| formula | space group | method | compression modulus [GPa] |
|---|---|---|---|
| Ir3Zn15Nd19 | R-3m, No. 166 | ML-DFT (r2SCAN) | 59 |
| W12Lu7EuO48 | P1, No. 1 | ML-DFT (r2SCAN) | 45 |
| InSr3N | Pm-3m, No. 221 | ML-r²SCAN+rVV10 | 41 |
| CsSc2ThTe2 | P-3m1 | ML-DFT (r2SCAN) | 41 |
| K3HS2O8 | C2/c | ML-DFT (r2SCAN) | 30 |
| Sc4YAc3O8 | R-3m, No. 166 | ML-r²SCAN+rVV10 | 124 |
| Ga3MgCe | I-4m2, No. 119 | ML-r²SCAN+rVV10 | 67 |
| Ga2CS | R-3m, No. 166 | ML-DFT (r2SCAN) | 47 |
| Zr2GeAl3 | P-4m2 | ML-DFT (r2SCAN) | 113 |
| LiYO2 | R-3m, No. 166 | ML-r²SCAN+rVV10 | 103 |
| NiTh2H6 | P2_1/m, No. 11 | ML-DFT (r2SCAN) | 105 |
| Pt6Y2P | R-3m, No. 166 | ML-DFT (r2SCAN) | 185 |
| VZnN2 | I-42d, No. 122 | ML-DFT (r2SCAN) | 183 |
| MgGe2F6 | C2/c | ML-r²SCAN+U+rVV10 | 23 |
| Rh2ZrScSbTe | P-4m2, No. 115 | ML-r²SCAN+rVV10 | 138 |
| Ta2Zn4AuP | Cmcm | ML-DFT (r2SCAN) | 154 |
| Ti3B | Cmmm, No. 65 | ML-DFT (r2SCAN) | 138 |
| Ti2Nb8Mo | C2/m | ML-DFT (r2SCAN) | 164 |
| ZrHf3Y12Ca4Si12 | R3m, No. 160 | ML-DFT (r2SCAN) | 67 |
| Ga2AlCoFe | Amm2, No. 38 | ML-DFT (r2SCAN) | 127 |
| La2Sn2Ge3C3 | Pnma | ML-DFT (r2SCAN) | 72 |
| Th2Co5Mn | I4/mmm, No. 139 | ML-DFT (r2SCAN) | 116 |
| HgGe(PO4)2 | C2/m | ML-DFT (r2SCAN) | 68 |
| RhRbCs2F6 | Fm-3m, No. 225 | ML-r²SCAN+U | 37 |
| Ag9V4LaO14 | Pbcm, No. 57 | ML-DFT (r2SCAN) | 104 |
| SrSbO3 | P2_1/c, No. 14 | ML-DFT (r2SCAN) | 127 |
| Sc2AlSi6AgRu2 | P-3m1, No. 164 | ML-DFT (r2SCAN) | 134 |
| distrontium silicide | P-62m, No. 189 | ML-DFT (r2SCAN) | 32 |
| Mg6Sb2Si | Immm, No. 71 | ML-DFT (r2SCAN) | 47 |
| In3AgCa2 | Pmm2, No. 25 | ML-DFT (r2SCAN) | 45 |
| Al2SiO2N2 | P312, No. 149 | ML-DFT (r2SCAN) | 189 |
| AlZnPSe | Pmn2_1, No. 31 | ML-DFT (r2SCAN) | 76 |